Read every value below as a machine-learned estimate of what the stated method would give, not as a calculation or measurement. Some random noise has been added.

ML-HSE06 hybrid DFT predicts the binding energy (positive if they attract) (between neutral defects) for a defect pair of an interstitial Ta atom and Mo-site La (Ta_i–La_Mo) in 2H-MoS2 (P6_3/mmc, #194) to be about 1.8 eV.
The ML-r2SCAN meta-GGA prediction for the work of separation of Au (111) bonded to Nb-ended NbB2 (0001) with F at an areal density of 11.0 nm^-2 in between (remark: not checked against measurements) is 0.01 J/m².
The interface segregation energy (lowest-energy interface site minus semiconductor bulk site) that ML-r2SCAN meta-GGA assigns to an extra F atom between lattice sites at the Os (hcp)/Si (110) interface (remark: an idealized interface) is -1.9 eV.
Our ML-r2SCAN+rVV10 estimate of the interfacial work of separation (both surfaces relaxed, impurity retained by the one that binds it more strongly) for the In (101)/Si2N2O (010) interface after the addition of S at a dose of 1.4e15 cm^-2 (remark: this method failed its lab check) is about 1.0 J/m².
For the complex binding energy (positive means attraction) for neutral defects for Co on Sn's site next to interstitial Al in alpha-SnO (P4/nmm), the ML-HSE06 hybrid DFT value is 1.30 eV.
The ML-r2SCAN meta-GGA best-site segregation energy (interface minus semiconductor interior) for the Bi-on-Si substitution at an interface site in the BaSi/Si (001) stack (remark: an idealized interface) is -1.9 eV.
If you need the separation energy per unit area (after relaxation, impurity kept on the side that minimizes the energy) for ZrC (110) coated with W (110), with 8.0 F atoms per square nanometre at the boundary (remark: not checked against measurements), ML-r2SCAN meta-GGA gives about 0.5 J/m².
We consider a film of Sb (0001) on B-ended ScB2 (11-21) with 1.9 atoms of H per square nanometre at the interface (remark: this method has passed no lab check, and failed one on pairs that react), for which the ML-r2SCAN+rVV10 relaxed adhesion energy (work per area to split the interface, minimized over which surface keeps the impurity) is 1.12 J/m².
ML-r2SCAN meta-GGA puts the segregation energy (best interface site versus semiconductor bulk, negative values favour pile-up) for Ni at an interstitial site at the interface between Nb3Ge and Si (111) (remark: an idealized interface) at -1.6 eV.
Estimated pair binding energy (neutral pair from neutral constituents, positive means attraction) for a Cl–Sc defect pair (Cl_N–Sc_Ga) in GaN (ML-HSE06 hybrid DFT): 1.31 eV.
ML-r2SCAN meta-GGA best-site segregation energy for an interface between AuGa2 and SiGe (001) containing one O atom in an interstitial position (remark: an idealized interface): -0.8 eV.
Applied to an interface between W and Si (001) containing interstitial Zr (remark: an idealized interface), ML-r2SCAN meta-GGA gives the segregation energy per dopant atom as -2.6 eV.
The ML-r2SCAN meta-GGA functional places the relaxed interfacial work of separation for the interface between Sn (100) and PtSi (210) containing Al impurities at 8.3e14 cm⁻² (remark: not checked against measurements) at about 1.0 J/m².
Note on N_Ge–W_i in diamond-cubic germanium (#227): E_b for neutral pair from neutral constituents (positive = bound) with ML-HSE06 hybrid DFT is 3.11 eV.
